According to ML-HSE06 on a learned potential's paths, Cu migration by the vacancy mechanism in Cu2SiN3 [Cmc21] (charge: 1, path: the easiest) has a migration barrier of 0.91 eV.

At the ML-r2SCAN+rVV10 level, amorphous Hf58Si37Ti5 oxide (remark: a learned potential made the glass) shows a density of 6.34 g/cm^3.

At the ML-r2SCAN and HSE06 level, NaLi3Mo4O14 [P1, no. 1] shows a static relative permittivity of 7.2.

According to ML-r2SCAN, a (331)-oriented surface of FeMg3 [Fm-3m, no. 225] has an E_surf of 0.93 J m-2.

According to ML-r2SCAN, ZnHfAs2 [P-4m2] (remark: without LO-TO splitting) has a highest optical phonon frequency at Γ of 236 cm^-1.

According to ML-r2SCAN, TaSi3 on amorphous HfO2 with 7 O/nm² between them (remark: a learned potential made the glass) has a work of separation with slabs frozen at the interface geometry of 2.71 J m-2.

According to ML-r2SCAN+rVV10 with HSE06 band edges, the Ba3MgNb2O9(0001)/SrSiO3(10-1) heterointerface has a valence-band edge of Ba3MgNb2O9 above that of SrSiO3 of 1.67 eV.

According to ML-r2SCAN+rVV10, SnY2Te4 [P2/m, no. 10] has a modulus of rigidity (G) of 22.1 GPa.

According to an ML model of a dielectric-dependent hybrid + SOC, SrZr0.5Sn0.5O3/PbSnO3 on BaTiO3(001) (remark: this method failed a lab check) has a conduction-band edge of PbSnO3 above that of SrZr0.5Sn0.5O3 of -2.53 eV.

According to ML-r2SCAN, HoWO4Cl [C2/m, no. 12] has a formation energy per atom of -2.86 eV/atom.

At the ML-r2SCAN+rVV10 level, MnCu3Te2Se6 [Pmmm] shows a modulus of rigidity (G) of 17.1 GPa.

At the ML-r2SCAN level, Hf3Ni4 [Immm, no. 71] shows a ρ(300 K) of 34.0 micro-ohm cm.